Predictions of a model fitted to DFT for real and hypothetical materials

Calculations on monoclinic Pd4Co3Ni (C2/m) with ML-r²SCAN yield a Drude plasma energy ħΩ_p of 5.78 eV.